Predictions of a model fitted to DFT for real and hypothetical materials (not simulated directly).

When LiScSe2 (R-3m, No. 166) is calculated with ML-r2SCAN and PBEsol, the static relative permittivity is 21.9. We ran ML-HSE06 on Zn on Sc's site in AgScSe2 (P-3m1) (remark: further charges may be stable) and found that its (+/0) level relative to the valence band maximum is 0.01 eV. When Cd2AuGaS4 (P4_2/n, No. 86) (temperature: 300 K) is calculated with ML-r²SCAN, the lattice thermal conductivity without isotope scattering is 1.37 W m-1 K-1. When ZrO2(100) (Pca2_1) contacted by YPt3(110) (Pm-3m) is calculated with ML-r2SCAN+rVV10 with HSE06 band edges (remark: this method failed a lab check), the Schottky barrier height for electrons is 1.63 eV.